Estimated by a model fitted to DFT

With surrogate r²SCAN+rVV10, we obtain for a Sr(0001) [P6<sub>3</sub>/mmc]/MoN(10-11) [P6<sub>3</sub>mc] junction a work of separation of 2.31 J/m².
Calculations on Fm-3m Co2FeAl(110) on P42/mnm GeO2(100) with surrogate r²SCAN+rVV10 (remark: this method failed a lab check: work of separation) yield a work of separation of 1.45 J/m².